# Predictions of a model fitted to DFT for known or invented materials (not first-principles results)

With ML-r2SCAN+rVV10, we obtain for a two-layer Ni₂AsSe₂ slab (remark: this method failed a lab check) a work of separation of 0.415 J/m².
Calculations on a two-layer InGeS₃ slab with ML-r2SCAN+rVV10 (remark: this method failed a lab check) yield a work of separation of 0.247 J/m².
With ML-r2SCAN+rVV10, we obtain for a two-layer PbSe slab (remark: this method failed a lab check) a work of separation of 0.359 J/m².
With ML-r2SCAN+rVV10, we obtain for a two-layer VTe₂Cl₂ slab (remark: this method failed a lab check) a work of separation of 0.255 J/m².
Calculations on a two-layer CrAgP₂Se₆ slab with ML-r2SCAN+rVV10 (remark: this method failed a lab check) yield a work of separation of 0.262 J/m².
Calculations on a two-layer VNi₂O₃ slab with ML-r2SCAN+rVV10 (remark: this method failed a lab check) yield a work of separation of 0.465 J/m².
With ML-r2SCAN+rVV10, we obtain for a two-layer TiZrTe₄ slab (remark: this method failed a lab check) a work of separation of 0.342 J/m².
Calculations on bilayer AgNH3Br with ML-r2SCAN+rVV10 (remark: this method failed a lab check) yield a work of separation of 0.325 J/m².
With ML-r2SCAN+rVV10, we obtain for a two-layer ScS₃ slab (remark: this method failed a lab check) a work of separation of 0.339 J/m².
With ML-r2SCAN+rVV10, we obtain for a two-layer ScSe₃ slab (remark: this method failed a lab check) a work of separation of 0.380 J/m².
With ML-r2SCAN+rVV10, we obtain for a two-layer KI₂O₄F₇ slab (remark: this method failed a lab check) a work of separation of 0.315 J/m².
With ML-r2SCAN+rVV10, we obtain for a two-layer LuAgSb₂Se₆ slab (remark: this method failed a lab check) a work of separation of 0.329 J/m².
Calculations on a two-layer NbCd₂Te₃ slab with ML-r2SCAN+rVV10 (remark: this method failed a lab check) yield a work of separation of 0.334 J/m².
Calculations on a two-layer Pt₂SbSe₂ slab with ML-r2SCAN+rVV10 (remark: this method failed a lab check) yield a work of separation of 0.568 J/m².
Calculations on a two-layer TiCl₂ slab with ML-r2SCAN+rVV10 (remark: this method failed a lab check) yield a work of separation of 0.198 J/m².
With ML-r2SCAN+rVV10, we obtain for a two-layer CsHg₅Cl₁₁ slab (remark: this method failed a lab check) a work of separation of 0.375 J/m².